Estimates, from a fitted model

The standard ML-estimated room-temperature thermal conductivity of LaSnAs2Ag is 1.03 W m⁻¹ K⁻¹.
The standard ML-estimated room-temperature thermal conductivity of RbP2RhS7 is 0.66 W m⁻¹ K⁻¹.
The standard ML-estimated room-temperature thermal conductivity of Nb4SiS4 is 2.73 W m⁻¹ K⁻¹.
The standard ML-estimated room-temperature thermal conductivity of Rb4PbI6 is 0.461 W m⁻¹ K⁻¹.
The standard ML-estimated room-temperature thermal conductivity of Sc1.28Yb0.72Si2O7 is 6.2 W m⁻¹ K⁻¹.
The standard ML-estimated room-temperature thermal conductivity of AgAu2Se2IBr2 is 1.11 W m⁻¹ K⁻¹.